ZrVIn$_{5}$ (space group P4/mmm) | ML-r2SCAN meta-GGA | root-mean-square Fermi velocity: 5.05 ×10⁵ m/s